Crystal, Symmetry, System, Theory, Remark, Result
NaCaLuF₆, P3, -, ML-r2SCAN, -, valence-band hole effective mass 11.0 m₀
"Zr₃Mg in contact with a-Al₂O₃, with 4.5 O/nm² at the interface", -, -, ML-r2SCAN, a learned potential made the glass, work of separation W_sep without relaxation 2.70 J/m²
La₂AlNi₉, P4/mmm, (102) slab, ML-r2SCAN, -, vacuum work function 3.48 eV
amorphous Al₀.₆₇Si₀.₃₃O₁.₄₇₃N₀.₁₂₈, -, -, ML-HSE06, a learned potential made the glass, estimated gap with tail states 4.78 eV
HfAu₂Al, Fm3̄m, -, ML-r2SCAN, -, room-temperature resistivity 24.3 micro-ohm cm
Cs₉NdTe₆, I4/m, -, ML-r2SCAN+rVV10, -, bulk modulus B_0 13.5 GPa
amorphous Ge₄₃Si₂₈As₂₉, -, -, ML-r2SCAN with HSE06's shift, a learned potential made the glass; this method failed a lab check, estimated Tauc band gap 0.83 eV
Si₁₋ₓGeₓ (x = 0.84375)–In₀.₄₃₇₅Ga₀.₅₆₂₅As₀.₃₁₂₅P₀.₆₈₇₅ heterointerface grown on Ge(001), -, -, ML-HSE06 with spin–orbit coupling, this method failed a lab check, CBM of the second layer relative to the first layer 0.02 eV
Mn₂Pd₃Zn, P2/m, -, ML-HSE06, -, estimated band gap 0.05 eV
V₂AsO₄, I4₁/amd, "neutral vacancy on the O sublattice, O-rich", ML-r2SCAN, -, E_f 4.01 eV
HfTiBiP, P1, -, ML-r2SCAN, -, room-temperature resistivity 52 micro-ohm cm
amorphous P₀.₉₃Ca₀.₀₇O₁.₅₄N₀.₅₇, -, -, ML-r2SCAN+rVV10, a learned potential made the glass, formation energy -1.97 eV atom⁻¹
NbAg₂Te₃, P2₁/m, -, ML-r2SCAN, -, room-temperature resistivity 152 micro-ohm cm
AgMgPS₄, I4̄, -, ML-r2SCAN, -, effective mass of electrons 1.37 m₀
amorphous Ti₁₁As₅₁Se₃₈, -, -, ML-r2SCAN with HSE06's shift, a learned potential made the glass; this method failed a lab check, estimated Tauc band gap 1.30 eV
Ba₃(AsO₄)₂, R3̄m, "native As interstitial, in the growth that favours it most", ML-r2SCAN with HSE06 band edges, further charges may be stable, midgap formation energy 4.18 eV
Hf₃PdO₈, P1̄, -, ML-r2SCAN, -, static relative permittivity 19.8
"Ti2Ga3 on Si(001), with segregated Cl", -, -, ML-r2SCAN, -, interfacial energy γ 0.71 J/m²
ordered SnTe₀.₀₆₂₅S₁.₉₃₇₅, R3m, at 300 K, ML-r2SCAN+rVV10, -, lattice contribution to thermal conductivity in the isotopically pure limit 4.8 W/(m K)
Tl4ZnCdO8, P42/mbc, -, ML-r2SCAN+rVV10, -, estimated band gap 0.00 eV
Ni₅PdP₂, Cm, -, ML-r2SCAN+rVV10, -, ħω_p 3.16 eV
Sr₂VO₄, P2₁/c, -, ML-HSE06, -, estimated band gap 2.72 eV
SrBiS₂Cl, Cmcm, -, ML-r2SCAN, -, valence-band hole effective mass 1.01 m₀
amorphous 47.1In₂O₃·33.8GeO₂·19.1SiO₂, -, -, ML-r2SCAN, a learned potential made the glass, dielectric constant κ (static) 12.6
Sr3Ga2P4, C2/c, C on P's site, ML-HSE06, further charges may be stable, charge-state transition level (-/0) referenced to the VBM 0.25 eV
Ba₃Rh₃In, Cmcm, (010) slab, ML-r2SCAN, -, vacuum work function 1.94 eV
Tl(0001) on LiYF4(112) (scheelite structure), -, -, ML-r2SCAN+rVV10 with HSE06 band edges, -, φ_Bn 3.39 eV
Cu2Al3, P-3m1, -, "ML-r2SCAN, quasi-harmonic to first order", -, direction-averaged linear expansion coefficient α_L(300 K) computed with the r2SCAN functional 13.7 10⁻⁶/K
CuCrZrSe₄, I222, "Cu vacancy hopping, ion charge: 1, path: the easiest", ML-r2SCAN+rVV10 on a learned potential's paths, -, diffusion barrier 0.80 eV
amorphous Ge₃₃Se₆₇, -, -, ML-HSE06, a learned potential made the glass, estimated band gap excluding tail states 2.21 eV
ScMgZr, I4/mmm, -, ML-r2SCAN, -, ħω_p 2.94 eV
Ho₅Ni₂Sb, I4/mcm, -, ML-r2SCAN, -, elastic shear modulus 23.2 GPa